Source of all values: a machine-learned model estimating the named method's output, not calculations or measurements. Some random noise has been added.

We consider Mg at a site normally held by Si located at the SiGe(001)/LaSi boundary (remark: an idealized interface), for which the ML-predicted r2SCAN bulk-to-interface segregation energy is -1.53 eV.
The value we adopt for the ML-predicted r2SCAN dopant segregation energy (positive if the dopant prefers the semiconductor interior to every interface site) of Ga on a host lattice site at the interface that SiGe(001) forms with Cr (remark: an idealized interface) is about -0.36 eV.
Note that the ML-predicted r2SCAN segregation energy (energy change on moving the dopant from inside the semiconductor to its most stable interface site) for an interface between V3B2 and Si(111) containing one As atom in place of a host Si atom (remark: an idealized interface) is -0.7 eV.
What does ML-predicted r2SCAN give for the best-site segregation energy (interface minus semiconductor interior) of the Zn interstitial at an interface site in the NiGe (MnP type)/Ge(111) stack (remark: an idealized interface)? -1.97 eV.
Question: For the YGe (CrB type)/Ge(001) heterointerface hosting substitutional In (remark: an idealized interface), what is the bulk-to-interface segregation energy in ML-predicted r2SCAN? Answer: about -0.8 eV.
For reference, the ML-predicted r2SCAN bulk-to-interface segregation energy for the AuZn/Ge(001) interface with an interstitial O atom (remark: an idealized interface) is -0.9 eV.
